Surrogate-model predictions (not calculations)

Compound & Space group & Functional & Sound velocity vT (shear mode) [km s⁻¹] \\
\hline
Pt5NaP & P4/mmm & ML-r2SCAN meta-GGA & 2.0 \\
Zr2Mn3Al5 & P63mc & ML-r2SCAN meta-GGA & 4.0 \\
Co2InB2 & P6122 & ML-r2SCAN meta-GGA & 3.4 \\
Ca2Y8InCo & P2/c & ML-r2SCAN meta-GGA & 2.2 \\